{"formula": "HfRh intermetallic", "sg": "Cmcm, orthorhombic", "xc": "ML-r2SCAN", "estimated band gap [eV]": 0.00}
{"formula": "scandium rhodium antimonide (ScRh₂Sb)", "sg": "I4/mmm, tetragonal", "xc": "ML-r2SCAN", "estimated band gap [eV]": 0.00}
{"formula": "iron palladium nickel silicide (Fe₁₄Pd₄₄NiSi)", "sg": "Pm, monoclinic", "xc": "ML-r2SCAN", "estimated band gap [eV]": 0.00}
{"formula": "strontium tin sulfide (Sr₅SnS₆)", "sg": "C2/m, monoclinic", "xc": "ML-r2SCAN+rVV10", "estimated band gap [eV]": 2.48}